Estimates for ideal, clean interfaces

tetragonal Ta2Ni(211)/hexagonal Pt2B(0001) interface | ML-r2SCAN+rVV10 | separation work 4.9 J m⁻²
hexagonal Ti(0001)/hexagonal Y5Si3(10-10) interface | ML-r2SCAN+rVV10 | separation work 3.2 J m⁻²
cubic Fe(110)/cubic ZrC(100) interface | ML-r2SCAN+rVV10 | separation work 3.1 J m⁻²
cubic K(110)/cubic CeO2(110) interface | ML-r2SCAN+rVV10 (remark: this method failed a lab check: work of separation) | separation work 1 J m⁻²
P63mc CdS(10-10) on I4/m Ga2Te5(100) | ML-r2SCAN+rVV10 | separation work 0.4 J m⁻²
Pmmn Cu3Al(021) on Pnma Ir2Si(001) | ML-r2SCAN+rVV10 | separation work 4.1 J m⁻²
tetragonal TiAl(101)/cubic NbIr3(100) interface | ML-r2SCAN+rVV10 | separation work 5.6 J m⁻²
Im-3m W(110) on P-3m1 ZrTe2(0001) | ML-r2SCAN+rVV10 | separation work 1.4 J m⁻²
P63/mcm Ti5Si3(0001) on P4/mmm PdHg(110) | ML-r2SCAN+rVV10 | separation work 3 J m⁻²
Ni(111)/ζ-Fe2N-type W2C(111) stack | ML-r2SCAN+rVV10 (remark: this method has passed no lab check, and failed one on pairs that react) | ideal work of separation (W_sep) 3.8 J m⁻²
tetragonal Tb2O2Te(103)/tetragonal SrHCl(001) interface | ML-r2SCAN+rVV10 | separation work 0.5 J m⁻²
Sr(111)/α-MoB-type MoB(112) stack | ML-r2SCAN+rVV10 (remark: this method has passed no lab check, and failed one on pairs that react) | ideal work of separation (W_sep) 2.2 J m⁻²
Fd-3m YNi2(110) on F-43m NiMnSb(111) | ML-r2SCAN+rVV10 | separation work 3.6 J m⁻²
cubic Rh2P(111)/cubic SiC2N4(110) interface | ML-r2SCAN+rVV10 (remark: this method failed a lab check: work of separation) | separation work 0.5 J m⁻²
cubic ThO2(111)/hexagonal PbI2(0001) [4H polytype] interface | ML-r2SCAN+rVV10 | separation work 0.3 J m⁻²
I-42m Zr3GeO8(001) on I41/a CaZnF4(001) | ML-r2SCAN+rVV10 | separation work 2.3 J m⁻²
cubic SrMg(110)/hexagonal Cr2AlC(10-10) interface | ML-r2SCAN+rVV10 | separation work 1.5 J m⁻²
Ru(0001)/Ta-terminated CuAl2-type Ta2B(001) stack | ML-r2SCAN+rVV10 (remark: this method has passed no lab check, and failed one on pairs that react) | ideal work of separation (W_sep) 5.9 J m⁻²
cubic CuAu3(110)/orthorhombic CaSnO3(001) interface | ML-r2SCAN+rVV10 (remark: this method failed a lab check: work of separation) | separation work 1.7 J m⁻²
Sb(0001)/antifluorite-type Na2O(111) stack | ML-r2SCAN+rVV10 (remark: this method failed a lab check: a work of adhesion's change between two substrates) | ideal work of separation (W_sep) 0.3 J m⁻²
P6/mmm YGa2(0001) on Fm-3m Cs2TeCl6(110) | ML-r2SCAN+rVV10 (remark: this method failed a lab check: work of separation) | separation work 2.7 J m⁻²
Im-3m K(110) on Fm-3m Li2Se(111) | ML-r2SCAN+rVV10 (remark: this method failed a lab check: work of separation) | separation work 0.3 J m⁻²
orthorhombic AlInN2(100) [wurtzite (11-20)]/cubic Rb2Se(110) interface | ML-r2SCAN+rVV10 | separation work 0.7 J m⁻²
tetragonal TaNi2(001)/monoclinic Ni3Sn4(001) interface | ML-r2SCAN+rVV10 | separation work 3.2 J m⁻²